Surrogate-model predictions

compound; method; remark; W_sep [J m⁻²]
HfSe₃ (001)/BaWO₄ (101); ML-predicted r2SCAN+rVV10; -; 0.27
Cr₃C₂ (101)/PtCoO₂ (011̄2); ML-predicted r2SCAN+rVV10; -; 3.35
BiGaO₃ (001)/BaSiN₂ (010); ML-predicted r2SCAN+rVV10; -; 0.59
Pd₃Te₂ (010)/LiCl (100); ML-predicted r2SCAN+rVV10; this method failed a lab check: work of separation; 0.39
MoB₂ (101̄4)/GaAs (110); ML-predicted r2SCAN+rVV10; this method failed a lab check: work of separation; 1.5
TiIr₃ (100)/ErAs (100); ML-predicted r2SCAN+rVV10; -; 3.13
MoP (101̄0)/AlP (110); ML-predicted r2SCAN+rVV10; this method failed a lab check: work of separation; 1.33
Fd-3m PrPt2(110) on Pnma Sb2Se3(101); ML-predicted r2SCAN+rVV10; this method failed a lab check: work of separation; 1.62